ML-r2SCAN+rVV10 gives LiGe2Br5 [Cm] an effective hole mass of 0.94 mₑ.

ML-r2SCAN+rVV10 gives amorphous Ge47Sb12Te41 (remark: a learned potential made the glass) an energy of formation from the elements of 0.09 eV atom⁻¹.

ML-HSE06 with spin-orbit coupling gives BeNiP2O7 [C2] an estimated E_gap of 5.64 eV.

ML-r2SCAN meta-GGA gives Cs2Li2P2Se6 [P21/c] an effective hole mass of 2.00 mₑ.

ML-r2SCAN+rVV10 predicts that a neutral B vacancy in RbBSe2 [C2/c] (boron-rich environment) has a formation energy of 2.00 eV.

ML-r2SCAN meta-GGA gives Ba2CuN [Cmcm] a formation enthalpy of -0.32 eV atom⁻¹.

ML-r2SCAN meta-GGA gives 39.7ZnO–17.2In2O3–15.2Ga2O3–27.8SnO2 glass (mol%) (remark: a learned potential made the glass) an ε(0) of 14.3.

ML-r2SCAN meta-GGA predicts that a dilute Au solute in Mo [Im-3m] has a solution enthalpy referenced to the pure solute element of 1.25 eV.